Estimated by a model fitted to DFT

With ML-predicted HSE06, we obtain for a pair made of interstitial N and interstitial Li (Nᵢ–Liᵢ) in alpha-quartz silica (space group P3₂21, #154) (remark: shallow levels aren't counted) a (2-/0) defect level above the top of the valence band of 7.67 eV.

With ML-predicted r²SCAN, we obtain for Be migration by the interstitial mechanism in ZrO2 (space group P42/nmc) (tetragonal, charge +2) a migration barrier of 1.22 eV.

Calculations on S on O's site next to a vacancy of Ga in InGaZnO4 (space group P2/m) (an ordered alloy) with ML-HSE06 yield a binding energy (energy cost of separating the pair) for neutral defects of 3.66 eV.

Calculations on Cl on O's site next to interstitial F in wurtzite ZnO (space group P63mc) with estimated HSE06 yield a binding energy (energy cost of separating the pair) for E_F at the VBM of -0.06 eV.

Calculations on Baᵢ diffusion in gallium nitride (doubly positive) with ML-estimated r²SCAN yield a migration barrier of 1.13 eV.

With ML-HSE06, we obtain for a pair made of interstitial Li and a C self-interstitial (Liᵢ–Cᵢ) in carbon (space group Fd3̄m, #227) a binding energy (energy cost of separating the pair) for E_F at midgap of 2.63 eV.

With ML-HSE06, we obtain for a pair made of interstitial Cu and a Be dopant on an Al site (Cuᵢ–Be_Al) in α-alumina (space group R3̄c, #167) a binding energy (energy cost of separating the pair) for Be_Al (q = -1) + Cuᵢ (q = -1) → (Be_Al-Cuᵢ) (q = -2) of 0.29 eV.

Calculations on Ca on Hf's site next to Ca on Hf's site in monoclinic HfO2 (space group P21/c) with surrogate HSE06 (remark: shallow levels aren't counted) yield a (2-/-) defect level above the top of the valence band of 1.1 eV.

With estimated HSE06, we obtain for N on S's site next to Si on S's site in 2H-WS2 (space group P63/mmc) (remark: shallow levels aren't counted) a (-/0) defect level above the top of the valence band of 0.34 eV.

Calculations on a pair made of a La dopant on a Mg site and a Cd dopant on a Mg site (LaMg–CdMg) in magnesium oxide with estimated HSE06 yield a binding energy (energy cost of separating the pair) for Cd_Mg (q = -1) + La_Mg (q = +1) → (Cd_Mg-La_Mg) (q = 0) of 0.58 eV.

Calculations on a pair made of interstitial Cu and interstitial Co (Cuᵢ–Coᵢ) in silicon with surrogate HSE06 yield a binding energy (energy cost of separating the pair) for Coᵢ (q = +1) + Cuᵢ (q = +1) → (Coᵢ-Cuᵢ) (q = +2) of -0.18 eV.

Calculations on a pair made of a Mg dopant on a Si site and a Co dopant on a C site (MgSi–CoC) in 4H-silicon carbide (space group P6₃mc, #186) with ML-estimated HSE06 yield a binding energy (energy cost of separating the pair) for E_F at the CBM of -0.53 eV.

With ML-estimated HSE06, we obtain for a pair made of a substitutional N impurity and a substitutional Cl impurity (NGe–ClGe) in germanium (remark: shallow levels aren't counted) a (+/2+) defect level above the top of the valence band of 0.44 eV.

With surrogate HSE06, we obtain for Fᵢ diffusion in titanium dioxide (space group P4₂/mnm, #136) (rutile, singly positive) a migration barrier of 1.99 eV.

With estimated r²SCAN, we obtain for O migration by the vacancy mechanism in NiSi2 (space group Fm-3m) (fluorite-type, on Ni's site, paired with a vacancy of Ni) a migration barrier of 2.65 eV.

Calculations on a pair made of interstitial F and interstitial F (Fᵢ–Fᵢ) in gallium antimonide with estimated HSE06 yield a binding energy (energy cost of separating the pair) for Fᵢ (q = -1) + Fᵢ (q = -1) → (Fᵢ-Fᵢ) (q = -2) of -0.05 eV.

Calculations on Wᵢ diffusion in germanium dioxide (space group P4₂/mnm, #136) (rutile, net charge 0) with ML-r²SCAN yield a migration barrier of 1.89 eV.

Calculations on a pair made of an O self-interstitial and a La dopant on a Zr site (Oᵢ–La_Zr) in ordered Hf₀.₅Zr₀.₅O₂ (space group Pc, #7) (ordered arrangement of the alloy atoms) with estimated HSE06 (remark: shallow levels aren't counted) yield a (3-/-) defect level above the top of the valence band of 2.37 eV.

With estimated HSE06, we obtain for a pair made of a Sn dopant on a Ga site and a Na dopant on a Ga site (SnGa–NaGa) in gallium arsenide (remark: shallow levels aren't counted) a (-/0) defect level above the top of the valence band of 0.09 eV.

Calculations on V_Pt-mediated Ag_Pt diffusion in platinum with ML-r²SCAN yield a migration barrier of 1.49 eV.

Calculations on a pair made of an I dopant on an O site and a Hf dopant on an In site (IO–HfIn) in bixbyite indium oxide with estimated HSE06 (remark: shallow levels aren't counted) yield a (2+/4+) defect level above the top of the valence band of 0.28 eV.

With ML-r²SCAN, we obtain for Clᵢ diffusion in yttrium oxide (space group Ia3̄, #206) (bixbyite, triply positive) a migration barrier of 1.9 eV.

With ML-estimated HSE06, we obtain for Li on Ga's site next to Na on Ga's site in β-Ga2O3 (space group C2/m) a binding energy (energy cost of separating the pair) for neutral defects of 2.17 eV.

With estimated HSE06, we obtain for Nb on Mo's site next to interstitial Cu in 2H-MoS2 (space group P63/mmc) a binding energy (energy cost of separating the pair) for Nb_Mo (q = -1) + Cuᵢ (q = +1) → (Nb_Mo-Cuᵢ) (q = 0) of 0.51 eV.